Compound; Space group; System; Functional; Remark; Result
Ta3HoO6; P6322, #182; -; ML-r2SCAN; without LO-TO splitting; highest zone-center phonon 711 cm-1
Re(0001)–1L SnS2 interface; -; -; ML-r2SCAN+rVV10 with HSE06 band edges; this method failed a lab check; electron barrier 0.8 eV
a-Ti0.8Nb0.2O2.1/InAs; -; -; ML-r2SCAN with hybrid band edges; "a learned potential made the glass; this method failed a lab check"; electron barrier 2.0 eV
Pt5Cu35Sc4Sr4(103) surface; Pmmm, #47; -; ML-r2SCAN; -; surface energy 1.4 J/m2
TiSe2–1L ZrS3 interface; -; -; ML-r2SCAN+rVV10; -; unrelaxed work of separation 0.3 J/m²
SnTiPd2; I4/mmm, #139; -; ML-r2SCAN; -; predicted band gap 0.0 eV
ordered Mg0.5Cd0.5SnAs2; I-4, #82; vanadium-for-Sn substitution, in the growth limit that most favours this defect; ML-r2SCAN+rVV10 with HSE06 band edges; further charges may be stable; formation energy with Fermi level in mid gap 1.7 eV
calcium scandate; I41/a, #88; H at an interstitial site (H_i); ML-r2SCAN with HSE06 band edges; further charges may be stable; transition level above valence band (+1/0) 3.9 eV
W5Mo4; I4/mmm; (111) surface; ML-r2SCAN; -; work function 4.3 eV
CaFe3O(AsO4)3; P21/m; neutral As vacancy, As-rich; ML-r2SCAN+U; -; formation energy 8.4 eV
BiLiPd; P-3m1, #164; -; ML-r2SCAN+rVV10; -; plasma frequency 5.8 eV
amorphous SiO2/HfO2 with an oxide layer of 50% Ba and 50% Ra; -; -; ML-r2SCAN; "a learned potential made the glass; this method failed a lab check; the HfO2 is largely crystalline"; threshold shift -1.27 V
chalcopyrite MgGeAs2(100)/tetragonal SnF4(001), lattice match 2; -; -; ML-r2SCAN+rVV10 with HSE06 band edges; -; valence offset (film less substrate) 5.0 eV
Tm4SbAsSe2; P2/m, #10; -; ML-r2SCAN; -; formation energy -1.8 eV/atom
a-Al2O3 with a crystalline ReNb metal gate; -; -; ML-r2SCAN; "a learned potential made the glass; this method failed a lab check"; effective work function 4.2 eV
Au5Ga7Hf18Ba3; Pc, #7; -; ML-r2SCAN; -; bulk modulus 84 GPa